ML estimates for possibly hypothetical materials.

ML-r²SCAN+rVV10 run on orthorhombic RbBi3S5 (space group No. 62) finished: vibrational free energy (50 K) = 25.4 meV/atom
ML-DFT (r2SCAN) run on orthorhombic Gd2SnSe5 (space group No. 55) finished: vibrational free energy (50 K) = 22.6 meV/atom
ML-r²SCAN+rVV10 run on monoclinic KTl3Au4Br8 (space group No. 8) finished: vibrational free energy (50 K) = 12.0 meV/atom
ML-r²SCAN+U run on monoclinic Sr10Hf5Mo3W2O30 (space group No. 14) finished: vibrational free energy (50 K) = 56.7 meV/atom
ML-DFT (r2SCAN) run on rhombohedral KY3(BO3)4 (space group No. 155) finished: vibrational free energy (50 K) = 88.9 meV/atom
ML-r²SCAN+U run on monoclinic Co3Pa(BO3)4 (space group No. 5) finished: vibrational free energy (50 K) = 95.8 meV/atom
ML-DFT (r2SCAN) run on monoclinic CaNiVO5 (space group No. 15) finished: vibrational free energy (50 K) = 69.8 meV/atom
ML-DFT (r2SCAN) run on tetragonal HgPtTeO6 (space group No. 102) finished: vibrational free energy (50 K) = 67.1 meV/atom
ML-r²SCAN+rVV10 run on monoclinic MnHfSe3 (space group No. 11) finished: vibrational free energy (50 K) = 24.8 meV/atom
ML-DFT (r2SCAN) run on CaO2 (space group Pa-3) finished: vibrational free energy (50 K) = 62.7 meV/atom
ML-r²SCAN+U run on tetragonal SrAcCrO4 (space group No. 107) finished: vibrational free energy (50 K) = 55.3 meV/atom
ML-DFT (r2SCAN) run on GdZnSbO (space group P4/nmm) finished: vibrational free energy (50 K) = 32.9 meV/atom
ML-DFT (r2SCAN) run on cubic Li2O (space group No. 225) finished: vibrational free energy (50 K) = 81.7 meV/atom
ML-r²SCAN+rVV10 run on Rb2CeScSe4 (space group P2/m) finished: vibrational free energy (50 K) = 21.0 meV/atom
ML-r²SCAN+rVV10 run on monoclinic K2AlP2S7 (space group No. 12) finished: vibrational free energy (50 K) = 46.0 meV/atom
ML-DFT (r2SCAN) run on trigonal LiYZnP2 (space group No. 156) finished: vibrational free energy (50 K) = 43.0 meV/atom